ML estimates for materials that may not exist (not simulated directly)

When V₈Sc₇PrO₃₂ (space group I-4) is calculated with ML-DFT (r2SCAN), the rigidity modulus is 54 GPa.

We ran ML-DFT (r2SCAN) on Sc₉Cs₂Te₁₂ (space group P-31m) and found that its rigidity modulus is 19.5 GPa.

We ran ML-DFT (r2SCAN) on GaMgY₃ (space group Cmcm) and found that its rigidity modulus is 33.4 GPa.

When Bi₃Rh₂AgSb₄Te₂Se₆ (space group P-1) is calculated with ML-r²SCAN+rVV10, the rigidity modulus is 29.6 GPa.